Output of a DFT surrogate for possibly hypothetical materials

rhombohedral BiOCl in R-3m, N_O
functional: an ML model of the study of a defect (r2SCAN, against HSE06's band edges)
remark: further charges may be stable
mid-gap defect formation energy in the most favourable chemical-potential limit: 2.58 eV